formula  symmetry  theory  Drude plasma frequency [eV]
tetragonal AgNi9Pb2  P4/mmm  ML-r2SCAN meta-GGA  3.09
tetragonal Ir4LaZn8  I4/mmm  ML-r2SCAN meta-GGA  4.69
tetragonal AlAu5Ti4  P4/mmm  ML-r2SCAN meta-GGA  4.69
cubic Ni13Zn3  Im-3m  ML-r2SCAN meta-GGA  5.13
Ba2Pd4Si3  Cmce  ML-r2SCAN meta-GGA  2.98
orthorhombic BiRh3Sn  Pnma  ML-r2SCAN meta-GGA  2.71
YPd2GeSi  I4mm  ML-r2SCAN meta-GGA  5.44
tetragonal SeTi3  P42/n  ML-r2SCAN meta-GGA  1.34
orthorhombic Mn6Ni9O3Pb5Sb2  Cmcm  ML-r2SCAN meta-GGA  2.60
hexagonal Cr6Cu3Pt8  P63/mmc  ML-r2SCAN meta-GGA  2.34
tetragonal Ir6MnMo  P4/mmm  ML-r2SCAN meta-GGA  5.15
orthorhombic CuRh6Sc5  Immm  ML-r2SCAN meta-GGA  4.12